Machine-learning estimates for possibly hypothetical materials (not simulated directly).

Crystal; Symmetry; Case; Method; Result
Fe₉Ga₃Si₇C₃; P2₁2₁2₁, #19; (1 1 0) surface; ML-r2SCAN meta-GGA; work function 4.8 eV
Sr₂CuAl₂O₆; C2/m, #12; -; ML-r2SCAN+U and HSE06; static dielectric constant 10